{"compound": "Cu2Al2Se3S", "space_group": "C2, monoclinic", "system": "bromine substituting for selenium (Br_{Se})", "method": "an ML model of the study of a defect (r²SCAN, against HSE06's band edges)", "remark": "further charges may be stable", "mid-gap defect formation energy in the most favourable chemical-potential limit [eV]": 1.2}